AgPtAl2O4 (R-3m), (0001) surface
functional: ML-r²SCAN
work function: 4.1 eV

TaRu2O3 (R-3c, no. 167), (10-14) facet
functional: ML-r²SCAN
work function: 4.6 eV